Surrogate-model predictions

SrMg(100) on a NbB(001) substrate / estimated r2SCAN+rVV10 / work of separation 2.51 J/m^2
Im-3m Fe(110) on P63/mcm Zr5Si3(10-10) / estimated r2SCAN+rVV10 / work of separation 4.27 J/m^2
ScPt$_3$(111) on a monoclinic MoO$_2$(10$\bar{1}$) substrate / estimated r2SCAN+rVV10 / work of separation 2.26 J/m^2
hexagonal NbN(10$\bar{1}$0) on a Ba$_3$MgNb$_2$O$_9$(10$\bar{1}$2) substrate / estimated r2SCAN+rVV10 (remark: this method failed a lab check: work of separation) / work of separation 1.29 J/m^2